ML estimates for materials that may not exist.

When In0.125Ga0.875As0.625Sb0.375/In0.5Ga0.5As0.6875P0.3125 on InSb(001) is calculated with ML-HSE06 with spin–orbit coupling (remark: this method failed a lab check), the electron barrier from the first layer into the second is -0.02 eV.
We ran ML-DFT-r2SCAN on iridium containing dissolved lithium at 650 kelvin and found that its free energy of segregation to grain boundaries is -0.36 eV.
We ran ML-DFT-r2SCAN on CrTi<sub>3</sub>Se<sub>6</sub>(11-20) [R-3, #148] and found that its work function is 5.14 eV.
When cubic strontium oxide (100) on cubic cesium bromide (110) is calculated with ML-r2SCAN+rVV10 with HSE06 band edges, the valence offset (film less substrate) is 1.31 eV.
We ran ML-r2SCAN and r2SCAN+rVV10 on SbPoCl [P6<sub>3</sub>mc, #186] and found that its static permittivity is 38.6.
When C13H11F2NO2S [P-1] is calculated with ML-r2SCAN+rVV10, the hole mass is 11.6 m_e.
We ran ML-DFT-r2SCAN on the V<sub>Pt</sub><sup>0</sup> defect in Sr<sub>2</sub>Pd<sub>3</sub>PtAl<sub>4</sub> [P-4m2, #115] (Pt-rich) and found that its defect formation energy is 2.47 eV.
We ran ML-DFT-r2SCAN on the V<sub>N</sub><sup>0</sup> defect in HfN<sub>3</sub> [I4/mmm, #139] (N-rich) and found that its defect formation energy is -0.30 eV.